Approximate values from a learned model for real and hypothetical materials (not first-principles results)

Task: estimate the ML-r²SCAN result for ErAu on 6H-SiC(000-1).
Answer: interface energy 1.53 J m⁻²